According to ML-r2SCAN+rVV10, monolayer GeS on a 1T-TaSe<sub>2</sub> electrode has a unrelaxed work of separation of 0.32 J/m².
At the ML-HSE06 + SOC level, the In<sub>0.625</sub>Al<sub>0.0625</sub>Ga<sub>0.3125</sub>P/Sn<sub>0.0625</sub>Si<sub>0.9375</sub> interface, pseudomorphic on Si<sub>0.65625</sub>Ge<sub>0.34375</sub>(001) (remark: this method failed a lab check) shows an electron barrier from the first layer into the second of -0.35 eV.
According to ML-r2SCAN, La5Ti5Ge4Ru2 [R3] has a plasma frequency of 1.47 eV.
According to ML-HSE06, Sr<sub>2</sub>Rh<sub>3</sub>CoS<sub>4</sub> (strontium rhodium cobalt sulfide) [P-4m2] has an estimated band gap of 0.00 eV.
According to ML-r2SCAN, TiZn2Al [P4/mmm] has a plasma frequency of 4.74 eV.
According to ML-r2SCAN+rVV10, ordered CaSe<sub>0.75</sub>S<sub>0.25</sub> [Pm-3m] has a bulk modulus of 56 GPa.
At the ML-r2SCAN level, Re<sub>5</sub>Y<sub>12</sub>Ge<sub>2</sub>N<sub>15</sub> [P-62m] shows a shear modulus of 103 GPa.
At the ML-r2SCAN level, L12 Tl<sub>3</sub>U(110) shows a work function of 3.79 eV.
At the ML-r2SCAN+rVV10 level, the (101) surface of MgGa2Te4 [Pc] (from the bulk band edges) shows an ionization potential of 5.61 eV.
At the ML-PBEsol+U, on the structure from r2SCAN+U level, CsK2PuO5 [P-1] shows an electronic permittivity of 3.59.
According to ML-r2SCAN+rVV10, P-3m1 Ta2C(0001) on Imma Zn2SnO4(100) [spinel (110)] (remark: this method failed a lab check) has a work of separation of 3.61 J/m².
According to ML-r2SCAN+U, Ca<sub>2</sub>HfO<sub>4</sub> (calcium hafnium oxide) [I4/mmm] has a shear modulus of 75 GPa.